Estimated by a model fitted to DFT

## hexagonal NbN(10-11) deposited on KLuS2(10-14)
ML-r2SCAN+rVV10 results
remark: this method failed a lab check: work of separation
work per unit area to separate the interface into two free surfaces: 1.82 J m⁻²

## ScS(100) deposited on Cu3AsS4(010)
ML-r2SCAN+rVV10 results
remark: this method failed a lab check: work of separation
work per unit area to separate the interface into two free surfaces: 1.54 J m⁻²